To the reader: each result here is what a machine-learned model estimates the named functional would give, not a calculation or measurement. Some random noise has been added.

Note on Ti at an interstitial site at an interface site in the ZrGe2/SiGe(001) stack (remark: an idealized interface): minimum segregation energy (interface minus semiconductor interior, at the most favourable site) with ML-predicted r2SCAN is -2.0 eV.
ML-predicted r2SCAN work of separation (relaxed separated slabs minus the joined interface, per unit area, with the impurity on its preferred side) for the Au(001)/rutile-type IrO2(110) stack with an amount of S equivalent to 1.11 ML between the layers (remark: not checked against measurements): 0.4 J/m2.
The ML-predicted HSE06 number for the stepwise interstitial binding energy of the complex formed when one vanadium atom in an interstitial position joins a vacancy decorated with two Se on adjacent substitutional sites in Si (remark: all defects neutral) is about 2.0 eV.
[ML-predicted HSE06] The neutral-state binding energy for a single Sc atom replacing Si adjacent to the Na interstitial in silicon is 2.2 eV.
When the nearest-neighbour configuration of a single Al interstitial and Pt substituting for Si in α-quartz SiO2 (remark: all defects neutral) is treated with ML-predicted HSE06, the defect-pair binding energy is 9.1 eV.
The ML-predicted r2SCAN value of the work of separation (relaxed separated slabs minus the joined interface, per unit area, with the impurity on its preferred side) for Cr(110) in contact with LiTaO3(10-10) (lithium niobate structure) across an interface containing F at a coverage of 0.29 ML (remark: not checked against measurements) is about 0.8 J/m2.
In the case of In(101)/BaWO4(001) (scheelite structure) with B at an areal density of 11.6 nm^-2 between film and substrate (remark: not checked against measurements), the relaxed film-substrate work of separation from ML-predicted r2SCAN is about 0.6 J/m².
Note that the ML-predicted HSE06 neutral-pair binding energy (positive when the pair is more stable than its separate neutral parts) for Mn at an interstitial site in the first coordination shell of the F_i defect in SiGe is about -0.02 eV.
For the segregation energy (minimum dopant energy over interface sites minus its energy within the semiconductor) of a single B atom replacing Si at an interface site in the PtGe/Si(001) stack (remark: an idealized interface), ML-predicted r2SCAN yields -0.8 eV.
Result for the dopant-decorated vacancy SeBe3V in silicon (remark: all defects neutral), ML-predicted HSE06 level, total cluster binding energy: about 7.5 eV.
In this work, the defect-defect binding energy for germanium containing one Li atom in place of a host Ge atom and Sb on the Ge sublattice as nearest neighbours (remark: all defects neutral) at the ML-predicted HSE06 level is 1.9 eV.
